Machine-learning estimates for real and hypothetical materials

non-crystalline La0.53Al0.47O1.5 was studied in ML-r2SCAN+rVV10 (remark: a learned potential made the glass), where its ΔEf equals -3.52 eV atom⁻¹.

Within ML-r2SCAN+rVV10, non-crystalline Si0.5Zn0.34Al0.16O1.58 (remark: a learned potential made the glass) is found to have a ΔEf of -2.62 eV atom⁻¹.

amorphous Ti77Y23 oxide was studied in ML-r2SCAN+rVV10 (remark: a learned potential made the glass), where its ΔEf equals -3.47 eV atom⁻¹.

non-crystalline Sc0.59Ge0.41O1.705 was studied in ML-r2SCAN+rVV10 (remark: a learned potential made the glass), where its ΔEf equals -2.87 eV atom⁻¹.

non-crystalline Si–C–N–H (17 at.% Si, 45 at.% C, 7 at.% N and 31 at.% H, density 2.253 g/cm³) was studied in ML-r2SCAN+rVV10 (remark: a learned potential made the glass), where its ΔEf equals 0.07 eV atom⁻¹.

Within ML-r2SCAN+rVV10, non-crystalline In0.85Si0.12Zn0.03O1.545 (remark: a learned potential made the glass) is found to have a ΔEf of -1.94 eV atom⁻¹.

Within ML-r2SCAN+rVV10, amorphous Ca43Zn31Sb26 oxide (remark: a learned potential made the glass) is found to have a ΔEf of -2.25 eV atom⁻¹.

non-crystalline Zn0.8Hf0.1W0.08Mg0.02O1.26 was studied in ML-r2SCAN+rVV10 (remark: a learned potential made the glass), where its ΔEf equals -1.96 eV atom⁻¹.

non-crystalline Ti0.86Zr0.1Mg0.04O1.96 was studied in ML-r2SCAN+rVV10 (remark: a learned potential made the glass), where its ΔEf equals -3.33 eV atom⁻¹.

a-B10Co61Fe29 was studied in ML-DFT (r2SCAN) (remark: a learned potential made the glass), where its ΔEf equals 0.05 eV atom⁻¹.

Within ML-r2SCAN+rVV10, non-crystalline B–C–H (54 at.% B, 29 at.% C and 17 at.% H, density 1.639 g/cm³) (remark: a learned potential made the glass) is found to have a ΔEf of 0.28 eV atom⁻¹.

non-crystalline Sc0.39Ti0.36Al0.25O1.68 was studied in ML-r2SCAN+rVV10 (remark: a learned potential made the glass), where its ΔEf equals -3.47 eV atom⁻¹.

Within ML-r2SCAN+rVV10, amorphous Ta80W20 oxide (remark: a learned potential made the glass) is found to have a ΔEf of -2.85 eV atom⁻¹.

amorphous Zr62Se38 was studied in ML-r2SCAN+rVV10 (remark: a learned potential made the glass), where its ΔEf equals -1.03 eV atom⁻¹.

amorphous Co66Fe16Ta10Cu8 was studied in ML-DFT (r2SCAN) (remark: a learned potential made the glass), where its ΔEf equals 0.09 eV atom⁻¹.

a-Co21Fe61Ta18 was studied in ML-DFT (r2SCAN) (remark: a learned potential made the glass), where its ΔEf equals 0.09 eV atom⁻¹.